# Values estimated by a neural network

ML-r²SCAN predicts that Nb4C2SbP (P-6m2) has a bulk resistivity at room temperature of 26.0 μΩ cm.
ML-r²SCAN with HSE06 band edges gives TaS2 on GaP(001) (remark: this method failed a lab check) an electron barrier height of 1.15 eV.